Neural-network predictions for materials that may not exist (not simulated directly)

Crystal & Theory & Remark & Result \\
\hline
Al3Pd on a-HfSiO4 & ML-r2SCAN & a learned potential made the glass; this method failed a lab check & effective gate work function φm,eff 3.9 eV \\
GaAs(001)–Y5Si3 interface & ML-r2SCAN with HSE06 band edges & this method failed a lab check & n-SBH 0.3 eV \\